These calculated values have been blurred a little, so none is exact

crystal  symmetry  case  functional  remark  result
θ-Al2O3  C2/m  Ga_Al-Hf_Al complex  approximate HSE06  -  binding energy (positive if they attract) (Ga_Al(0) + Hf_Al(+1) → Ga_Al–Hf_Al(+1)) 0.34 eV
monoclinic HfO2  P21/c  Ti_Hf substitution beside Si replacing a Hf atom  approximate HSE06  -  neutral-state association energy 0.3 eV
beta-Ga2O3  C2/m  Fe on Ga's site next to Li on Ga's site  approximate HSE06  -  binding energy with the Fermi level at mid-gap -0.06 eV
crystalline InGaZnO4, with Ga and Zn ordered in rows  -  nearest-neighbor pair of N replacing an O atom and an Al_Zn substitution  approximate HSE06  Al_Zn–N_O(+5) has rearranged away from the named sites; Al_Zn–N_O(+5) may not be converged; the host may rearrange around Al_Zn–N_O(+5); N_O(+5) may not be converged  binding energy at E_F = the valence band's top -2.03 eV